| compound | symmetry | system | functional | remark | result |
|---|---|---|---|---|---|
| orthorhombic MnCa₂N | Cmcm, no. 63 | neutral vacant manganese site (VMn), Mn-rich | ML-r²SCAN | - | defect formation enthalpy ΔHf 1.21 eV |
| monoclinic Bi₄GaIn₂Ba | C2/c, no. 15 | - | ML-r2SCAN+rVV10 | - | estimated VBM–CBM gap 0.00 eV |
| tetragonal Hf₃Te₂(001)/cubic MgAg(100) | - | - | ML-r2SCAN+rVV10 | this method failed a lab check | interfacial work of separation 0.76 J/m2 |
| rhombohedral NiCo₃Zr₂ | R3̄, no. 148 | (022̄1) face | ML-r²SCAN | - | E_surf 2.33 J/m2 |